Approximate values from a learned model for known or invented materials (not simulated directly).

Crystal; Space group; System; Functional; Remark; (+/0) thermodynamic transition level above the valence band edge [eV]
BaAgSb; P6_3/mmc, #194; Sn_{Sb} defect; ML-r2SCAN+rVV10 with HSE06 band edges; further charges may be stable; 0.0
MgZn3O4; Cm, #8; Li_{Mg} defect; ML-DD-RSH-CAM; further charges may be stable; 1.1
Sc2O3; C2/m, #12; O_{i} defect; ML-hybrid DFT (HSE06); further charges may be stable; 0.7
ZnGeO3; C2/c, #15; O_{i} defect; ML-r2SCAN with HSE06 band edges; further charges may be stable; 1.1